Calculated results with some random noise added

We ran approximate r2SCAN on mobile interstitial Cl in charge state -1 in MgO (rock-salt) and found that its migration barrier (in all three dimensions) is 1.13 eV.